Surrogate-model predictions

Within estimated r²SCAN+rVV10, Zr(0001) on Ni2B(112) (CuAl2 structure) (remark: this method has passed no lab check, and failed one on pairs that react) is found to have a W_sep of 4.84 J/m^2.
Within estimated r²SCAN+rVV10, R-3 CaSnO3(01-12) on P-3m1 Hf2N2S(0001) is found to have a W_sep of 1.69 J/m^2.
Within estimated r²SCAN+rVV10, the L10 MnPt (110)/hexagonal MoS₂ (0001) interface (remark: this method failed a lab check: work of separation) is found to have a W_sep of 1.14 J/m^2.
an Ir (001)/α-cristobalite-structured SiO₂ (001) stack was studied in estimated r²SCAN+rVV10 (remark: this method failed a lab check: a work of adhesion's change between two substrates), where its W_sep equals 2.14 J/m^2.
Within estimated r²SCAN+rVV10, the bcc Mo (100)/hexagonal Nb₂GaC (0001) interface is found to have a W_sep of 4.88 J/m^2.
Within estimated r²SCAN+rVV10, P-3m1 NiTe2(0001) on P-1 Bi4O7(010) (remark: this method failed a lab check: work of separation) is found to have a W_sep of 0.28 J/m^2.
Within estimated r²SCAN+rVV10, the hexagonal AlN (11-20)/α-Li₃N (10-10) interface is found to have a W_sep of 1.5 J/m^2.
the cubic Si (110)/cubic MgS (100) interface was studied in estimated r²SCAN+rVV10, where its W_sep equals 0.61 J/m^2.
Within estimated r²SCAN+rVV10, the cubic RuAl (100)/orthorhombic BiInO₃ (110) interface (remark: this method failed a lab check: work of separation) is found to have a W_sep of 1.88 J/m^2.
Ima2 Ca2Al2O5(010) on Fm-3m Na2Te(110) was studied in estimated r²SCAN+rVV10, where its W_sep equals 1.12 J/m^2.
Within estimated r²SCAN+rVV10, the tetragonal Ni₂B (101)/CsCl-type SmRh (100) interface is found to have a W_sep of 4.07 J/m^2.
Within estimated r²SCAN+rVV10, Fm-3m ThN(111) on Pm-3m ZrRh3(111) is found to have a W_sep of 4.25 J/m^2.
the cubic AcH₂ (110)/tetragonal Co₂B (101) interface was studied in estimated r²SCAN+rVV10, where its W_sep equals 1.99 J/m^2.
the perovskite LaLuO₃ (100)/spinel Mg₂GeO₄ (110) interface was studied in estimated r²SCAN+rVV10, where its W_sep equals 2.98 J/m^2.
Within estimated r²SCAN+rVV10, the cubic ThN (111)/tetragonal Cu₂HgGeS₄ (110) interface (remark: this method failed a lab check: work of separation) is found to have a W_sep of 3.12 J/m^2.
the orthorhombic ScGe (010)/β′-TaRu (110) interface was studied in estimated r²SCAN+rVV10, where its W_sep equals 3 J/m^2.
Within estimated r²SCAN+rVV10, P6/mmm ScB2(10-11) on P63/mmc GaS(0001) (remark: this method failed a lab check: work of separation) is found to have a W_sep of 0.53 J/m^2.
the tetragonal BaNb₄O₆ (100)/cubic ZnGa₂O₄ (100) interface was studied in estimated r²SCAN+rVV10 (remark: this method failed a lab check: work of separation), where its W_sep equals 2.98 J/m^2.
Within estimated r²SCAN+rVV10, the fcc Cu (111)/orthorhombic PtGeSe (010) interface (remark: this method failed a lab check: work of separation) is found to have a W_sep of 1.71 J/m^2.
the tetragonal Zr₂Si (101)/tetragonal AgGaS₂ (101) interface was studied in estimated r²SCAN+rVV10 (remark: this method failed a lab check: work of separation), where its W_sep equals 2.4 J/m^2.
the tetragonal Mo₅Si₃ (110)/cubic Pd₃Sn (110) interface was studied in estimated r²SCAN+rVV10, where its W_sep equals 3.87 J/m^2.
the Pu2C3-type Y₂C₃ (100)/cubic La (100) interface was studied in estimated r²SCAN+rVV10, where its W_sep equals 2.45 J/m^2.
the rhombohedral CuAlO₂ (01-12)/cubic GaSb (110) interface was studied in estimated r²SCAN+rVV10, where its W_sep equals 0.59 J/m^2.
Cmcm YGe(010) on P-4m2 InGaAs2(001) [zincblende (100)] was studied in estimated r²SCAN+rVV10 (remark: this method failed a lab check: work of separation), where its W_sep equals 1.87 J/m^2.